# Properties predicted by machine learning for real and hypothetical materials (not calculations)

With ML-r2SCAN, from the Fermi surface, we obtain for Ba4CaCu3O9 in Pm-3n an average plasma frequency of 1.94 eV.
With ML-r2SCAN, we obtain for Ba2Si3PdRh in Cmcm an intraband plasma frequency of 3.05 eV.